* fcc Nb, dilute Sb impurity: ML-r²SCAN enthalpy of dissolution of the solute from its elemental form -1.05 eV
* monoclinic CoGeO3: ML-r²SCAN+U effective hole mass 8.7 m_0
* monoclinic ScGeRuSn (Pm): ML-r²SCAN modulus of elasticity in shear 46.2 GPa
* a-Hf0.9Si0.1O2/4H-SiC insulator-semiconductor interface: ML-r²SCAN with hybrid band edges (remark: a learned potential made the glass; this method failed a lab check) conduction-band offset ΔE_c (barrier for electrons) 1.08 eV
* La2O3(0001) [P-3m1]/Ba3As2O8(01-15) [R-3m] interface: ML-r²SCAN+rVV10 with HSE06 band edges valence band discontinuity ΔE_v (positive if higher in the film) 1.35 eV
* monoclinic La3NdSbTeAs2 (Pm): ML-r²SCAN+rVV10 ΔE_f -1.73 eV/atom
* monoclinic Hf2ZrTiNb7N (C2/c): ML-r²SCAN ΔE_f -0.26 eV/atom
* orthorhombic BaAs2Ta2O9 (Cmc21), (021) slab: ML-r²SCAN+rVV10 surface energy per unit area 0.92 J m⁻²